# Neural-network predictions for real and hypothetical materials

Calculations on a film of Sr2NBr(10-14) on BaO2(001) with ML-r²SCAN+rVV10 with HSE06 band edges yield a valence offset (film less substrate) of 1.68 eV.

Calculations on a film of cubic C(110) on VFeSb(110) with ML-r²SCAN+rVV10 with HSE06 band edges yield a valence offset (film less substrate) of -0.08 eV.

With ML-r²SCAN+rVV10 with HSE06 band edges, we obtain for a film of Ge4As2Te7(0001) on MoSe2(0001), fit 2 a valence offset (film less substrate) of 0.77 eV.

Calculations on a film of LiBr(100) on Pr2O2Te(101) with ML-r²SCAN+rVV10 with HSE06 band edges (remark: 4f levels left out) yield a valence offset (film less substrate) of -2.55 eV.

With ML-r²SCAN+rVV10 with HSE06 band edges, we obtain for a film of cubic ZrO2(110) on cubic ZnS(100), fit 2 a valence offset (film less substrate) of -1.75 eV.

With ML-r²SCAN+rVV10 with HSE06 band edges, we obtain for a film of AlSb(110) on B2O3(01-11) a valence offset (film less substrate) of 4.73 eV.

With ML-r²SCAN+rVV10 with HSE06 band edges, we obtain for P-4m2 CdZnTe2(100) [zincblende (110)] on I-42d CuBS2(101) a valence offset (film less substrate) of 0.26 eV.

Calculations on Pmc21 InGaN2(100) [wurtzite (11-20)] on Cmcm InI(001) with ML-r²SCAN+rVV10 with HSE06 band edges yield a valence offset (film less substrate) of -1.05 eV.

With ML-r²SCAN+rVV10 with HSE06 band edges, we obtain for a film of AlInAs2(001) [zincblende (100)] on orthorhombic CaSnO3(100) a valence offset (film less substrate) of 3.27 eV.

With ML-r²SCAN+rVV10 with HSE06 band edges, we obtain for a film of CaZrO3(001) on PbS(100), fit 2 a valence offset (film less substrate) of -2.88 eV.

Calculations on a film of NaInSe2(10-14) on Ge(110) with ML-r²SCAN+rVV10 with HSE06 band edges yield a valence offset (film less substrate) of -1.90 eV.

With ML-r²SCAN+rVV10 with HSE06 band edges, we obtain for P-3m1 La2O3(0001) on R-3m Ba3V2O8(01-15), fit 2 a valence offset (film less substrate) of 1.08 eV.